Learned estimates of DFT results

When MgCo2P2 [I4/mmm] is calculated with ML-DFT-r2SCAN, the wavelength (dip in reflectance) is 457 nm.
When Pb2WO6 [P-31c, no. 163] is calculated with ML-r2SCAN + SOC, the valence spin splitting is 0.0 meV.
When Sc2Ga3Ge2 [C2/m] is calculated with ML-DFT-r2SCAN, the bulk over shear modulus is 1.6.
When Sc4MnPd5 [P4/mmm] is calculated with ML-DFT-r2SCAN, the spin polarisation of current is 4 %.
When BaCaGa4O8 [P-1, no. 2] is calculated with ML-DFT-r2SCAN, the distance to the next valence band is 0.01 eV.
When Sr3Se2O7 [I4/mmm, no. 139] is calculated with ML-r2SCAN+U, the electron mass (along c) is 7 m_e.
We ran ML-DFT-r2SCAN on Na3TlPt4O13 [F-43m, no. 216] and found that its Young's modulus is 122 GPa.
We ran ML-DFT-r2SCAN on MgSi(BO3)2 [R-3, no. 148] and found that its vibrational free energy (100 K) is 115 meV/atom.
We ran ML-DFT-r2SCAN on Mg3Zr8Ti7Be14O47 [R-3, no. 148] and found that its estimated least direct gap with spin-orbit coupling is 3.5 eV.
When a Sm-for-Er substitution in LiErO2 [C2/c, no. 15] (at the chemical potential limit most favorable to the defect) is calculated with ML-r2SCAN with HSE06 band edges (remark: further charges may be stable), the formation energy with Fermi level at valence band top (charge -1) is 6.3 eV.
We ran ML-DFT-r2SCAN on Fe12Ag4Bi5Pd16 [I4/mmm, no. 139] and found that its net moment is 1.11 μB per atom.
We ran ML-r2SCAN+rVV10 on W2PtTe7 [C2/m, no. 12] and found that its lowest plasma frequency is 0.6 eV.
When Zr2Ni4GaRh [P-3m1, no. 164] is calculated with ML-DFT-r2SCAN, the least unscreened plasma energy over polarisations is 3.2 eV.
When Fd-3m Mg2GeO4(111)/Fm-3m Mg2Sn(110), lattice match 2 is calculated with ML-r2SCAN+rVV10 with HSE06 band edges, the conduction offset (film less substrate) is 0.8 eV.
We ran ML-r2SCAN+U shifted to the HSE06 gap on Ni2FeWO6 [R3] and found that its refractive index at 589 nm (across c) is 2.5.
We ran ML-r2SCAN+rVV10 on Ge5Sb4P6O30F10 [Cm, no. 8] and found that its hole density of states mass is 6 m_e.
When Pm-3m ScAl3(100) on R-3m B6As(0001) is calculated with ML-r2SCAN+rVV10, the shortest distance across is 2.2 Å.
When Ag2Se3 [Cmc21, no. 36] is calculated with ML-r2SCAN+rVV10 and r2SCAN, the largest thickness coupling k2 is 3.4 %.
When Ca2PdIn [P4/mmm, no. 123] is calculated with ML-DFT-r2SCAN, the reflectance (550 nm) is 62 %.
When HfLaIrCo [F-43m, no. 216] is calculated with ML-DFT-r2SCAN, the interband ε2 (3 eV) is 16.
We ran ML-DFT-r2SCAN on Na2LiBP2 [I-42d] and found that its highest longitudinal phonon frequency at gamma is 974 cm-1.
When PuV4 [Imma, no. 74] is calculated with ML-DFT-r2SCAN, the size of the spin polarisation at Fermi level is 2 %.
When NiPu3O10 [P-1, no. 2] is calculated with ML-DFT-r2SCAN, the density is 8.0 g/cm³.
When V2WRu5B2 [R3m, no. 160] is calculated with ML-DFT-r2SCAN, the interband ε2 (1.5 eV) is 38.
When Rh2AlSi [P-3m1, no. 164] is calculated with ML-DFT-r2SCAN, the interband ε2 (0.75 eV) is 17.
We ran ML-r2SCAN+rVV10 on Rh2Te3 [R-3, no. 148] and found that its Young's modulus is 110 GPa.
When AgSnSiP3 [Cm, no. 8] is calculated with ML-r2SCAN+rVV10, the net moment is 0.00 μB per atom.
We ran ML-r2SCAN+rVV10 on HfZr2B6 [P4/mmm, no. 123] and found that its states at Fermi level is 0.12 per eV per atom.
We ran ML-r2SCAN with HSE06's shift on glassy Zr–Y–Si–O (22.1 at.% Zr, 7.3 at.% Y, 5.2 at.% Si and 65.5 at.% O) (remark: a learned potential made the glass; this method failed a lab check) and found that its refractive index at 633 nm is 2.05.
We ran ML-r2SCAN+U on Mn7V2Pd7Pt7RhO47 [P3m1, no. 156] and found that its volume is 11 Å³ per atom.
We ran ML-DFT-r2SCAN on Ti3OAsS [P-3m1, no. 164] and found that its resistivity times mean free path along worst axis is 29 ×10⁻¹⁶ Ω m².
When InSn2SeS3 [R-3m, no. 166] is calculated with ML-DFT-HSE06, the estimated band gap with spin-orbit coupling is 0.0 eV.